Estimates for ideal, clean interfaces

When a SnO2(110)/InSe(0001) [P6_3/mmc] junction is calculated with surrogate r2SCAN+rVV10, the work of separation is 0.3 J/m².
When a PtAs2(110)/cubic CdSe(110) junction is calculated with surrogate r2SCAN+rVV10, the work of separation is 1 J/m².
When an YGe3(010)/hexagonal YSi2(10-11) junction is calculated with surrogate r2SCAN+rVV10, the work of separation is 1.9 J/m².
When a Cu3TaTe4(110)/AlF3(01-12) junction is calculated with surrogate r2SCAN+rVV10, the work of separation is 0.4 J/m².
We ran surrogate r2SCAN+rVV10 on R-3m RbNdS2(10-14) on R-3m RbNdSe2(10-14) and found that its work of separation is 0.9 J/m².
When an In(101)/NdB6(111) junction is calculated with surrogate r2SCAN+rVV10, the work of separation is 1 J/m².
We ran surrogate r2SCAN+rVV10 on a tetragonal MoO2(101)/YAg(110) junction and found that its work of separation is 3 J/m².
When a NaH(100)/MgWO4(110) junction is calculated with surrogate r2SCAN+rVV10, the work of separation is 0.6 J/m².
We ran surrogate r2SCAN+rVV10 on Pt3Sn(111) on top of rutile-type GeO2(110) (remark: this method failed a lab check: a work of adhesion's change between two substrates) and found that its work of separation is 0.9 J/m².
When a NdHg(110)/SnO2(110) junction is calculated with surrogate r2SCAN+rVV10 (remark: this method failed a lab check: work of separation), the work of separation is 2.5 J/m².
We ran surrogate r2SCAN+rVV10 on RuAl(110) on top of Al-terminated Ti3AlC2(0001) (remark: this method has passed no lab check, and failed one on pairs that react) and found that its work of separation is 4.1 J/m².
We ran surrogate r2SCAN+rVV10 on a V(110)/NbIr(100) junction and found that its work of separation is 5.7 J/m².
When Fm-3m Co2FeAl(100) on P213 PdGa(100) is calculated with surrogate r2SCAN+rVV10, the work of separation is 3.2 J/m².
We ran surrogate r2SCAN+rVV10 on a SrBi2O4(100)/MgGeAs2(001) junction and found that its work of separation is 0.3 J/m².
We ran surrogate r2SCAN+rVV10 on P63/mmc Ru(10-10) on Pm-3m PdCu3(110) and found that its work of separation is 3.9 J/m².
When Na(110) on top of OsO2(101) is calculated with surrogate r2SCAN+rVV10 (remark: this method has passed no lab check, and failed one on pairs that react), the work of separation is 1.7 J/m².